Estimates from a network trained on simulations.

platinum sodium nitride (Pt2NaN3) (space group Imm2, #44), N-site vacancy (V_N), optimal growth conditions for forming the defect by ML-r2SCAN with HSE06 band edges (remark: further charges may be stable) => formation energy with Fermi level in mid gap 1.42 eV